These calculated values have been blurred a little, so none is exact

With approximate HSE06, we obtain for Mg on Hf's site next to N on O's site in HfO2 in Pca21 a binding energy (positive if they attract) (Mg_Hf(-1) + N_O(+3) → Mg_Hf–N_O(+2)) of 3.85 eV.

Calculations on C<sub>B</sub>–O<sub>N</sub> in cubic boron nitride with approximate HSE06 yield a binding energy (positive if they attract) (C_B(-1) + O_N(+1) → C_B–O_N(0)) of 2.72 eV.

Calculations on Hf<sub>Si</sub>–Mg<sub>Si</sub> in alpha-quartz silicon dioxide with approximate HSE06 (remark: the host may rearrange around Hf_Si–Mg_Si(0)) yield a transition level above valence band (0/-1) of 3.61 eV.

With approximate HSE06, we obtain for Va<sub>In</sub>–Va<sub>O</sub> in bixbyite indium sesquioxide (remark: the host may rearrange around v_In–v_O(+2)) a binding energy (positive if they attract) (v_In(0) + v_O(+2) → v_In–v_O(+2)) of 1.3 eV.

With approximate HSE06, we obtain for Cd<sub>Ga</sub>–P<sub>N</sub> in hexagonal gallium(III) nitride (remark: Cd_Ga–P_N can rearrange into a lower defect) a binding energy (positive if they attract) (between neutral defects) of 1.35 eV.

Calculations on O<sub>N</sub>–Si<sub>Al</sub> in wurtzite aluminum nitride with approximate HSE06 yield a transition level above valence band (+2/0) of 3.99 eV.

With approximate HSE06, we obtain for Mg<sub>Si</sub>–P<sub>Si</sub> in β-silicon nitride in P6<sub>3</sub>/m a binding energy (positive if they attract) (Mg_Si(0) + P_Si(+1) → Mg_Si–P_Si(+1)) of 0.8 eV.

Calculations on Al<sub>Si</sub>–H<sub>i</sub> in zircon-type hafnium orthosilicate with approximate HSE06 yield a transition level above valence band (+1/0) of 0.08 eV.